ML estimates for possibly hypothetical materials

| formula | symmetry | theory | clamped-ion dielectric permittivity ε(∞) |
|---|---|---|---|
| K2RbPa3O9 | P21 | ML-r2SCANh | 3.64 |
| MnCr(SiO4)2 | Pmn21 | ML-HSE06 | 3.72 |